Learned estimates of DFT results for known or invented materials (not first-principles results):

ML-r²SCAN+rVV10 with HSE06 band edges run on Ru(0001) deposited on Si-terminated La₂SiO₅(010) finished: n-type Schottky barrier = 2.34 eV